Machine-learning estimates for real and hypothetical materials:

[ML-r²SCAN with HSE06's shift] amorphous SnO2–In2O3 (93.6 mol% SnO2, 6.4 mol% In2O3) (remark: a learned potential made the glass; this method failed a lab check): predicted Tauc band gap = 2.14 eV
[ML-r²SCAN with HSE06's shift] amorphous Cu52Ta42Ge6 oxide (remark: a learned potential made the glass; this method failed a lab check): predicted Tauc band gap = 4.17 eV
[ML-r²SCAN with HSE06's shift] a-Si0.68La0.17B0.15O1.84 (remark: a learned potential made the glass; this method failed a lab check): predicted Tauc band gap = 6.63 eV
[ML-r²SCAN with HSE06's shift] amorphous B51Si44Ni5 oxide (remark: a learned potential made the glass; this method failed a lab check): predicted Tauc band gap = 6.67 eV
[ML-r²SCAN with HSE06's shift] a-ZrLaBaOxNy (Zr:La:Ba = 69:23:8, O:N = 38:62) (remark: a learned potential made the glass; this method failed a lab check): predicted Tauc band gap = 2.79 eV
[ML-r²SCAN with HSE06's shift] a-Ga0.29Si0.1Sb0.24S0.37 (remark: a learned potential made the glass; this method failed a lab check): predicted Tauc band gap = 0.86 eV
[ML-r²SCAN with HSE06's shift] a-As0.13Sb0.11Se0.76 (remark: a learned potential made the glass; this method failed a lab check): predicted Tauc band gap = 1.36 eV
[ML-r²SCAN with HSE06's shift] a-ScAlOxNy (Sc:Al = 55:45, O:N = 57:43) (remark: a learned potential made the glass; this method failed a lab check): predicted Tauc band gap = 3.86 eV